Task: estimate the ML-r²SCAN with hybrid band edges result for Ge with an a-P$_{0.6}$Li$_{0.4}$O$_{1.7}$ overlayer (remark: a learned potential made the glass; this method failed a lab check).
Answer: conduction band discontinuity (P$_{0.6}$Li$_{0.4}$O$_{1.7}$ minus Ge) 4.71 eV

Task: estimate the ML-r²SCAN with hybrid band edges result for amorphous Pr0.8Hf0.2O1.37N0.15 on 4H-SiC (remark: a learned potential made the glass; this method failed a lab check; 4f levels left out).
Answer: conduction band discontinuity (Pr$_{0.8}$Hf$_{0.2}$O$_{1.37}$N$_{0.15}$ minus 4H-SiC) 0.09 eV

Task: estimate the ML-r²SCAN with hybrid band edges result for Ga$_{2}$AsSb with an a-ScO$_{0.91}$N$_{0.39}$ overlayer (remark: a learned potential made the glass; this method failed a lab check).
Answer: conduction band discontinuity (Sc$_{1}$O$_{0.91}$N$_{0.39}$ minus Ga$_{2}$AsSb) 1.83 eV

Q: What does ML-r²SCAN with hybrid band edges give for GaN with an a-Zn$_{0.6}$Ti$_{0.4}$O$_{1.4}$ overlayer (remark: a learned potential made the glass; this method failed a lab check)?
A: The conduction band discontinuity (Zn$_{0.6}$Ti$_{0.4}$O$_{1.4}$ minus GaN) is 0.93 eV.

Q: What does ML-r²SCAN with hybrid band edges give for Si with an a-Al$_{0.7}$Si$_{0.3}$O$_{0.37}$N$_{0.86}$ overlayer (remark: a learned potential made the glass; this method failed a lab check)?
A: The conduction band discontinuity (Al$_{0.7}$Si$_{0.3}$O$_{0.37}$N$_{0.86}$ minus Si) is 1.26 eV.

Task: estimate the ML-r²SCAN with hybrid band edges result for GaSb with an a-Sc$_{0.7}$Al$_{0.3}$O$_{2.2}$ overlayer (remark: a learned potential made the glass; this method failed a lab check).
Answer: conduction band discontinuity (Sc$_{0.7}$Al$_{0.3}$O$_{2.2}$ minus GaSb) 2.32 eV

Q: What does ML-r²SCAN with hybrid band edges give for Ge with an a-AlO$_{1.29}$N$_{0.14}$ overlayer (remark: a learned potential made the glass; this method failed a lab check)?
A: The conduction band discontinuity (Al$_{1}$O$_{1.29}$N$_{0.14}$ minus Ge) is 2.56 eV.

Task: estimate the ML-r²SCAN with hybrid band edges result for ML WS$_{2}$ with an a-Ca$_{0.5}$P$_{0.5}$O$_{1.5}$N$_{0.17}$ overlayer (remark: a learned potential made the glass; this method failed a lab check).
Answer: conduction band discontinuity (Ca$_{0.5}$P$_{0.5}$O$_{1.5}$N$_{0.17}$ minus WS$_{2}$) 3.21 eV

Q: What does ML-r²SCAN with hybrid band edges give for GaN with an a-Zr$_{0.8}$B$_{0.2}$O$_{1.38}$N$_{0.35}$ overlayer (remark: a learned potential made the glass; this method failed a lab check)?
A: The conduction band discontinuity (Zr$_{0.8}$B$_{0.2}$O$_{1.38}$N$_{0.35}$ minus GaN) is 1.12 eV.

Task: estimate the ML-r²SCAN with hybrid band edges result for Si with an a-Ta$_{2}$S$_{5}$ overlayer (remark: a learned potential made the glass; this method failed a lab check).
Answer: conduction band discontinuity (Ta$_{2}$S$_{5}$ minus Si) 0.83 eV

Task: estimate the ML-r²SCAN with hybrid band edges result for amorphous Sc2Hf2O7 on SiGe (remark: a learned potential made the glass; this method failed a lab check).
Answer: conduction band discontinuity (Sc$_{2}$Hf$_{2}$O$_{7}$ minus SiGe) 2.05 eV

Task: estimate the ML-r²SCAN with hybrid band edges result for ML WSe$_{2}$ with an a-Sc$_{0.7}$Zr$_{0.3}$O$_{1.65}$ overlayer (remark: a learned potential made the glass; this method failed a lab check).
Answer: conduction band discontinuity (Sc$_{0.7}$Zr$_{0.3}$O$_{1.65}$ minus WSe$_{2}$) 1.75 eV